Rough figures, taken from calculations and perturbed at random

[approximate HSE06] monoclinic ZrO2, V_O-Ca_Zr associate (remark: the host may rearrange around Ca_Zr–v_O(+2); a lower state of Ca_Zr–v_O(+2) may be missing; the host may rearrange around Ca_Zr(0)): Eb for Ca_Zr⁰ + V_O⁺² ⇌ (Ca_Zr-V_O)⁺² (positive = bound) = 0.83 eV
[approximate HSE06] 4H-SiC, N_C-C_Si associate: Ec − ε(0/-1) = -0.29 eV